| Crystal | Space group | Theory | Electrical resistivity at 300 K [micro-ohm cm] |
|---|---|---|---|
| MnPd2 | I4/mmm, no. 139 | ML-GGA-PBEsol | 7.1 |
| Ti2MgC | P63/mmc, no. 194 | ML-r²SCAN | 16.4 |
| Er2Mg3Ge | P4/mmm, no. 123 | ML-r²SCAN | 24.5 |
| Sm2PaGe2 | P21/c, no. 14 | ML-r²SCAN | 205 |
| Ni2ZrSn | Fm-3m | ML-r²SCAN | 54 |
| Ti6GaPdW7N3 | P3m1, no. 156 | ML-r²SCAN | 47 |
| ScIn | P4/mmm, no. 123 | ML-r²SCAN | 18.3 |
| Tb2MgNi6Al7Sn2 | C2/m | ML-r²SCAN | 15.5 |
| KAu5 | P6/mmm, no. 191 | ML-r²SCAN | 10.6 |
| ScTaCo4 | F-43m, no. 216 | ML-GGA-PBEsol | 40.3 |
| Eu4Zn3CuSn8 | P1 | ML-r²SCAN | 68 |
| Zr3V10Zn2 | Cmmm | ML-r²SCAN | 163 |